Learned estimates of DFT results for known or invented materials (not simulated directly):

## Pmn21 Cu2HgSiSe4(010) on P42/n Ag4SiO4(101)
ML-r²SCAN+rVV10 with HSE06 band edges results
conduction-band offset (Cu2HgSiSe4 minus Ag4SiO4): -0.34 eV

## cubic C (111)/tetragonal Ba2ZrO4 (001) interface
ML-r²SCAN+rVV10 with HSE06 band edges results
conduction-band offset (C minus Ba2ZrO4): 1.42 eV

## monoclinic Y2MoO6 (010)/trigonal MgAl2C2 (10-11) interface
ML-r²SCAN+rVV10 with HSE06 band edges results
conduction-band offset (Y2MoO6 minus MgAl2C2): -1.83 eV

## trigonal SrMg2As2 (0001)/cubic SrTiO3 (100) interface
ML-r²SCAN+rVV10 with HSE06 band edges results
conduction-band offset (SrMg2As2 minus SrTiO3): 1.35 eV

## tetragonal TlAlF4 (001)/tetragonal SmSF (001) interface
ML-r²SCAN+rVV10 with HSE06 band edges results
remark: 4f levels left out
conduction-band offset (TlAlF4 minus SmSF): 3.15 eV

## F-43m InP(110) on Ia-3 Gd2O3(110)
ML-r²SCAN+rVV10 with HSE06 band edges results
remark: 4f levels left out
conduction-band offset (InP minus Gd2O3): -1.94 eV

## orthorhombic LaInO3 (001)/orthorhombic LaYO3 (100) interface
ML-r²SCAN+rVV10 with HSE06 band edges results
conduction-band offset (LaInO3 minus LaYO3): -1.72 eV

## F-43m BeTe(111)B on P-43m Cu3TaS4(100), fit 2
ML-r²SCAN+rVV10 with HSE06 band edges results
conduction-band offset (BeTe minus Cu3TaS4): 1.35 eV